Compound	Space group	Method	Result
monoclinic Na2Sr3LiLa3S9	C2/m, monoclinic	ML-DFT-r2SCAN	electronic permittivity by r2SCAN 4.74
monoclinic Mg12MnHg2S15	C2/c, monoclinic	ML-DFT-HSE06	electronic permittivity 5.23
tetragonal NaBa2BiO	P4/mmm, tetragonal	ML-DFT-HSE06	electronic permittivity 8.4
hexagonal Sr2La3Si3O12F	P6_3/m, hexagonal	ML-DFT-r2SCAN	electronic permittivity by r2SCAN 3.26
Li4SeO5	C2/c	ML-DFT-r2SCAN	electronic permittivity 2.92
hexagonal Al4SiC4	P6_3mc, hexagonal	ML-DFT-HSE06	electronic permittivity 6.76
cubic Ni4TiGeO8	F-43m, cubic	ML-r2SCAN+U and HSE06	electronic permittivity 4.35
hexagonal CaTe (calcium telluride)	P6_3/mmc, hexagonal	ML-DFT-r2SCAN	electronic permittivity 5.70
Li3TlI6	Immm	ML-DFT-r2SCAN	electronic permittivity 5.38
Mg12Ga2As5N5	Cc	ML-DFT-r2SCAN	electronic permittivity 8.00
monoclinic LaMnTeO6	C2/c, monoclinic	ML-r2SCAN+U and HSE06	electronic permittivity 3.87
monoclinic TiOSe	P2_1/c, monoclinic	ML-DFT-HSE06	electronic permittivity 10.6
Zn3BeS4	I-42m	ML-r2SCANh	electronic permittivity 5.13
triclinic CdH7C6N11	P-1, triclinic	ML-DFT-HSE06	electronic permittivity 2.77
CaAl12O19	P63/mmc	ML-DFT-HSE06	electronic permittivity 2.98
trigonal Cs3Na2ScF8	P-3m1, trigonal	ML-DFT-r2SCAN	electronic permittivity 2.15
tetragonal Y2Pt2O5	P4_2/m, tetragonal	ML-DFT-HSE06	electronic permittivity 5.71
cubic Cs2PaUS6	Fm-3m, cubic	ML-DFT-r2SCAN	electronic permittivity by r2SCAN 8.7
orthorhombic TlInS3	Pnma, orthorhombic	ML-DFT-HSE06	electronic permittivity 7.74
monoclinic PbCdOF2	P2_1/c, monoclinic	ML-DFT-r2SCAN	electronic permittivity 3.62
triclinic Al7V12Si4BO32	P-1, triclinic	ML-DFT-HSE06	electronic permittivity 3.87
orthorhombic BeAl2SiN4	Pmn2_1, orthorhombic	ML-DFT-r2SCAN	electronic permittivity by r2SCAN 4.19
triclinic CaInO(VO4)	P-1, triclinic	ML-DFT-r2SCAN	electronic permittivity 3.89
triclinic C11H9ClN2O4	P-1, triclinic	ML-r2SCAN and HSE06	electronic permittivity 3.01
BaNb2O6	P4/m	ML-DFT-HSE06	electronic permittivity 4.75
Cs3TaZn15Te9Se10	P21/c	ML-HSE06, on the structure from r2SCAN+rVV10	electronic permittivity in HSE06 6.10
rhombohedral SrTiF6 (strontium hexafluorotitanate)	R-3, rhombohedral	ML-DFT-r2SCAN	electronic permittivity 2.14
cubic CsBaF3	Pm-3m, cubic	ML-DFT-r2SCAN	electronic permittivity 2.16
double perovskite Sr2MgUO6	-	ML-DFT-r2SCAN	electronic permittivity 3.90
monoclinic LiFeAsO4 (lithium iron arsenate)	Pc, monoclinic	ML-DFT-HSE06	electronic permittivity 3.04
orthorhombic Gd2Cr2Cu6Mo3S12O8	Fddd, orthorhombic	ML-DFT-r2SCAN	electronic permittivity 8.2
tetragonal Be4SSe3	I-42m, tetragonal	ML-DFT-r2SCAN	electronic permittivity by r2SCAN 5.46